Properties predicted by machine learning.

orthorhombic As$_2$O$_5$ (110)/t-ZrO$_2$ (100) interface, fit 2
functional: ML-r2SCAN+rVV10
remark: this method failed a lab check
work of separation: 1.47 J/m²

B2 TmTl (110)/hexagonal InGaO$_3$ (10$\bar{1}$2) interface
functional: ML-r2SCAN+rVV10
remark: this method failed a lab check
work of separation: 3.07 J/m²

hexagonal Cr$_2$AlC (10$\bar{1}$0)/cubic BaSnO$_3$ (100) interface
functional: ML-r2SCAN+rVV10
remark: this method failed a lab check
work of separation: 1.80 J/m²

P42/mnm MnF2(101) on Pnma SrIn2O4(100)
functional: ML-r2SCAN+rVV10
remark: this method failed a lab check
work of separation: 1.33 J/m²

tetragonal La$_2$O$_2$Te (101)/monoclinic La$_2$SiO$_5$ (10$\bar{1}$) interface
functional: ML-r2SCAN+rVV10
remark: this method failed a lab check
work of separation: 1.02 J/m²

monoclinic Te$_2$O$_5$ (001)/rhombohedral LaCuO$_2$ (01$\bar{1}$2) interface
functional: ML-r2SCAN+rVV10
remark: this method failed a lab check
work of separation: 0.95 J/m²

B3 AlSb (110)/trigonal BaMg$_2$As$_2$ (0001) interface, fit 2
functional: ML-r2SCAN+rVV10
remark: this method failed a lab check
work of separation: 0.66 J/m²

α-Ti$_3$AlC$_2$ (0001)/orthorhombic Fe$_3$Al$_2$Si$_4$ (001) interface
functional: ML-r2SCAN+rVV10
remark: this method failed a lab check
work of separation: 4.32 J/m²

F-43m AgI(110) on P-4m2 InGaP2(100) [zincblende (110)], fit 3
functional: ML-r2SCAN+rVV10
remark: this method failed a lab check
work of separation: 0.55 J/m²

tetragonal CoSn$_2$ (101)/NaCl-type NaI (100) interface
functional: ML-r2SCAN+rVV10
remark: this method failed a lab check
work of separation: 0.30 J/m²

cubic TmMg (100)/monoclinic TaTe$_2$ (20$\bar{1}$) interface
functional: ML-r2SCAN+rVV10
remark: this method failed a lab check
work of separation: 2.04 J/m²

cubic ScPdSb (100)/orthorhombic AlInN$_2$ (010) [wurtzite (10-10)] interface, fit 2
functional: ML-r2SCAN+rVV10
remark: this method failed a lab check
work of separation: 1.79 J/m²